Estimates, from a fitted model

ML-estimated band gap [eV]
In0.18Ga0.82As: 1.15
Sn0.82Al0.18O2: 4.14
Ba2P1.9V0.1ZnO8: 4.08
Zn5In2Se8: 2.12
FeTe0.96Se0.04: 0.55
Cu1.57Ag0.43ZnGeS4: 2.14
SmCrSO6: 3.30
SrLiLa5O9: 4.97
Mn0.4Cd0.6I2: 3.36
La2MnCo0.1Ni0.9O6: 1.33
Sr2HoHfAg3S7: 2.05
KMgV3Se9: 0.86
BaY2Ti2.4V0.6O10: 2.53
Sm0.7Tb0.3B66: 0.83
Ni1.79Co1.21O4 (#141): 1.08
Mg0.92Ga1.95Fe0.05O4: 4.67
Zn0.9Cd0.1S: 3.39
As0.7Co0.3: 0.39
KI0.3Br0.7: 6.38
NaInGe3Se8: 2.22
Na0.6Zn0.5Ge1.4Ga0.5N3: 3.19
Y2NiSe4: 0.85
Sn0.08Te0.14Pb0.86Se0.92: 0.23
rubidium hexabromoplatinate (Rb2PtBr6): 1.81